Compound	Method	Remark	Work of separation [J/m²]
cuprite Cu$_2$O(110) on top of wurtz-stannite Cu$_2$ZnSiS$_4$(010)	ML-r²SCAN+rVV10	this method failed a lab check	0.99
bcc W(100) on top of pyrochlore La$_2$Sn$_2$O$_7$(100)	ML-r²SCAN+rVV10	this method failed a lab check	2.99
tetragonal CsN$_3$(110) on top of rhombohedral LaAlO$_3$(10$\bar{1}$4), coincidence cell 2	ML-r²SCAN+rVV10	this method failed a lab check	0.47
fcc Rh(100) on top of monoclinic MoO$_2$(010)	ML-r²SCAN+rVV10	this method failed a lab check	2.56
tetragonal TaMoN(001) on top of rock-salt LiI(100)	ML-r²SCAN+rVV10	this method failed a lab check	0.52
tetragonal Ba$_2$CaWO$_6$(112) on top of spinel MgSc$_2$S$_4$(110)	ML-r²SCAN+rVV10	this method failed a lab check	1.32
R-3m Sb2Te3(0001) on P-3m1 MgI2(0001)	ML-r²SCAN+rVV10	this method failed a lab check	0.20
orthorhombic InGaN$_2$(110) [wurtzite (10-10)] on top of cubic BAs(111)B	ML-r²SCAN+rVV10	this method failed a lab check	2.60
orthorhombic RbO(011) on top of hexagonal ZnO(0001)B, coincidence cell 2	ML-r²SCAN+rVV10	this method failed a lab check	1.01
I4/mmm ZrAl3(101) on P63/mmc Cd(0001)	ML-r²SCAN+rVV10	this method failed a lab check	1.77
hexagonal Hf(0001) on top of orthorhombic W$_2$C(111)	ML-r²SCAN+rVV10	this method failed a lab check	4.96
C2/m TaSb2(20-1) on Pm-3m VRh3(110)	ML-r²SCAN+rVV10	this method failed a lab check	3.29
Fm-3m CaF2(111) on Fd-3m C(100)	ML-r²SCAN+rVV10	this method failed a lab check	0.45
orthorhombic MgB$_4$(100) on top of cubic GaAs(110)	ML-r²SCAN+rVV10	this method failed a lab check	0.92
hexagonal WN(10$\bar{1}$2) on top of hexagonal Pt$_2$Si$_3$(0001)	ML-r²SCAN+rVV10	this method failed a lab check	3.96
rock-salt NaI(100) on top of tetragonal CuInSe$_2$(110)	ML-r²SCAN+rVV10	this method failed a lab check	0.27